Properties predicted by machine learning for known or invented materials (not simulated directly):

| crystal | symmetry | theory | static relative permittivity |
|---|---|---|---|
| Ca15NdY6SbMo2O33 | C2/c | ML-r2SCAN+U and HSE06 | 20.4 |
| Ca9Tl2In4Se12Br6 | P-1 | ML-r2SCAN and r2SCAN+rVV10 | 13.8 |
| Ra2NbRhSe3O3 | P-1 | ML-r2SCAN and HSE06 | 17.2 |
| Te2VO2F5 | P-1 | ML-r2SCAN | 10.4 |
| BaGe2O4 | Pnma | ML-r2SCAN | 9.2 |
| Ca3SnO4 | R3m | ML-r2SCAN | 15.5 |
| C8HKN4O2 | P21/c | ML-r2SCAN | 4.91 |
| SrSc2Al2O7 | R32 | ML-r2SCAN | 9.0 |
| NaLi2F5 | R3m | ML-r2SCAN0 | 7.9 |
| CaSc2GeN4 | I-42m | ML-r2SCAN | 15.4 |
| YMg4Sc2AlO10 | P4/n | ML-r2SCANh | 15.3 |
| sodium aluminate (NaAlO2) | R-3m | ML-r2SCAN | 8.2 |
| Y6CrSi2S14 | P1 | ML-r2SCANh | 15.1 |
| rubidium molybdate (Rb2MoO4) | C2/m | ML-HSE06 | 6.53 |
| Zn3Sb3I7Cl14 | P2_1 | ML-r2SCAN and r2SCAN+rVV10 | 6.7 |
| Mg3Te2Br2 | Pmn2_1 | ML-r2SCAN+rVV10 | 6.6 |
| Rb4TiFe2Cl6F5 | Cm | ML-PBEsol+U | 8.9 |
| ordered Cs0.5Rb0.5F | Pnma | ML-r2SCAN | 7.5 |
| Ba3CdSb2O9 | P-3m1 | ML-r2SCANh | 20.0 |
| RbLaTiO4 | P4/nmm | ML-r2SCAN and HSE06 | 22.9 |
| K2AgLuF6 | I4/m | ML-HSE06 | 9.7 |
| SrZrN2 | R-3m | ML-r2SCAN | 149 |
| C5H11NO2 | Pnma | ML-r2SCAN | 3.84 |
| EuY4Zn2SiO9 | P2_1 | ML-PBEsol+U | 17.4 |